# Values estimated by a neural network (not first-principles results)

At the ML-r2SCAN+U level, the zinc gallium molybdenum oxide Zn2GaMoO5 (P63/mmc, no. 194) (T = 300 K) shows an isotopically pure lattice thermal conductivity of 29.6 W m-1 K-1.
At the ML-r2SCAN level, ordered BaSr0.5Ca0.5SeO (Pm, no. 6) shows an isotopically pure average lattice thermal conductivity at room temperature (r2SCAN, BTE) of 2.22 W m-1 K-1.